{"formula": "CuPt6Co", "sg": "Fm-3m, no. 225", "xc": "ML-DFT-r2SCAN", "E_coh [eV per atom]": 5.5}
{"formula": "Mg2Zn3Ge", "sg": "R-3m", "xc": "ML-DFT-r2SCAN", "E_coh [eV per atom]": 2.0}
{"formula": "H5Pb5S2Cl5O3", "sg": "P3m1, no. 156", "xc": "ML-r2SCAN+rVV10", "E_coh [eV per atom]": 3.5}
{"formula": "Mo12In3AlN16", "sg": "P-3m1, no. 164", "xc": "ML-DFT-r2SCAN", "E_coh [eV per atom]": 5.3}
{"formula": "Fe2BiRaO5", "sg": "Pmm2, no. 25", "xc": "ML-DFT-r2SCAN", "E_coh [eV per atom]": 4.9}
{"formula": "YCo4Al", "sg": "Cmmm", "xc": "ML-DFT-r2SCAN", "E_coh [eV per atom]": 4.7}
{"formula": "AlScSiO5", "sg": "Pna21, no. 33", "xc": "ML-DFT-r2SCAN", "E_coh [eV per atom]": 6.6}
{"formula": "Sc2Fe3Au", "sg": "R-3m", "xc": "ML-DFT-r2SCAN", "E_coh [eV per atom]": 4.5}
{"formula": "HfCoPtSn", "sg": "F-43m", "xc": "ML-DFT-r2SCAN", "E_coh [eV per atom]": 5.6}
{"formula": "Be2AlF7", "sg": "P1", "xc": "ML-DFT-r2SCAN", "E_coh [eV per atom]": 5.4}
{"formula": "SnMgAg2Se4", "sg": "I-4, no. 82", "xc": "ML-r2SCAN+rVV10", "E_coh [eV per atom]": 3.4}
{"formula": "Zr3CoGe2Te3", "sg": "Pmmn, no. 59", "xc": "ML-DFT-r2SCAN", "E_coh [eV per atom]": 4.9}